SrAl₄C₂N₂ (space group No. 84) was studied in ML-r²SCAN, where its mean linear thermal expansion at 300 K equals 6.2 ppm/K.
Within an ML model of the study of a defect (r²SCAN+rVV10, against HSE06's band edges), the point defect Ti_Sn in MgBeSn₂As₄ (space group No. 82) (remark: further charges may be stable) is found to have a defect's formation energy in mid-gap, under the growth that favours it of 1.37 eV.
Within ML-r²SCAN+rVV10, Pt(111)/Mo-terminated CuAl2-structured Mo₂B(001) (remark: this method failed a lab check) is found to have a work of separation of 5.67 J/m².
1L-BiOCl contacted by Al(110) was studied in ML-r²SCAN+rVV10 with HSE06 band edges (remark: this method failed a lab check), where its electron barrier equals -0.41 eV.
Within ML-r²SCAN+rVV10, amorphous 25Lu₂O₃–38.7HfO₂–36.2PbO (mol%) (remark: a learned potential made the glass) is found to have a Young's modulus of 81 GPa.
CuPd₃Se₆ (space group No. 146) was studied in ML-r²SCAN+rVV10, where its formation energy equals -0.24 eV/atom.
The (10-10) face of GeTa₂O₇ (space group No. 176) was studied in ML-r²SCAN+rVV10, where its ionization potential equals 8.27 eV.
Sc₃TaO₇ (space group No. 20) was studied in ML-r²SCAN, where its electronic permittivity equals 4.62.
The point defect F_S in SrS (space group No. 225) (at the chemical potential limit most favorable to the defect) was studied in ML-r²SCAN+rVV10 with HSE06 band edges (remark: further charges may be stable), where its formation energy with Fermi level in mid gap equals -0.56 eV.
orthorhombic NbB(001) covered by fcc Pt(100), lattice match 2 was studied in ML-r²SCAN+rVV10 (remark: this method failed a lab check), where its work of separation equals 5.30 J/m².
Sc₁₂Mo₆Ir₃Pd₁₀ (space group No. 123) was studied in ML-r²SCAN, where its plasma frequency equals 3.41 eV.
Within an ML model of a dielectric-dependent hybrid with spin–orbit coupling, the β-Al₀.₇₅In₀.₅Ga₀.₇₅O₃/β-AlGa₀.₅In₀.₅O₃ heterojunction (substrate: β-Al₂Se₃(010)) (remark: this method failed a lab check) is found to have a hole barrier from the first layer into the second of 0.08 eV.
ZrIr₂/InAlAs₂(001) was studied in ML-r²SCAN with HSE06 band edges (remark: this method failed a lab check), where its electron barrier equals 0.47 eV.
Within ML-r²SCAN, NbS/SiGe(001) is found to have an interface energy of 0.54 J/m².
Within ML-r²SCAN, Ba₂HgF₆ (space group No. 9) is found to have a formation energy of -3.33 eV/atom.
magnetoplumbite-type PbAl₁₂O₁₉ was studied in ML-r²SCAN+rVV10, where its bulk modulus equals 214 GPa.
Within ML-r²SCAN+rVV10, amorphous In66Ge34 oxide (remark: a learned potential made the glass) is found to have a formation energy of -1.78 eV/atom.
Ir2P on InGaP2(001) was studied in ML-r²SCAN, where its interface energy equals 0.71 J/m².
Within ML-r²SCAN+rVV10 with HSE06 band edges, tetragonal InGaSb₂(100) [zincblende (110)] with an α-MoGe₂(001) overlayer (remark: this method failed a lab check) is found to have an electron barrier of -0.05 eV.
Within ML-r²SCAN, SrMg₇Ga₈F₄₀ (space group No. 15) is found to have a static dielectric constant of 6.8.
Within ML-r²SCAN, amorphous 68.1Ga₂O₃–31.9PbO (mol%) (remark: a learned potential made the glass) is found to have a static dielectric constant of 13.3.
Al3Si2Sn2Ge3S5 (space group P1) was studied in ML-r²SCAN+rVV10, where its formation energy equals -0.52 eV/atom.
Within ML-r²SCAN+rVV10 with HSE06 band edges, Zr(0001) on MgWO4(−111) (wolframite structure) is found to have an electron barrier of 0.65 eV.
Within ML-r²SCAN+rVV10 with HSE06 band edges, Cd(0001)/zircon-structured YVO₄(100) is found to have an electron barrier of 0.25 eV.